Estimates, from a fitted model

Columns: ML-estimated Debye temperature [kelvin]; ML-estimated highest optical phonon frequency [meV]
Dy0.2Er1.8Sn2O7: 495, 94.1
Sr2Cu0.97Zn0.03O3: 441, 70.9
LaRhSn5: 231, 24.1
HoTiB: 368, 65.5
VO0.0261C0.8439: 830, 97.4
cubic GeCd2 (Fm-3m): 230, 17.2
cubic Ta0.97Hf0.03 (Im-3m): 256, 22.7
La0.98As0.7695P0.0405Te1.21 (P4/nmm): 236, 27.4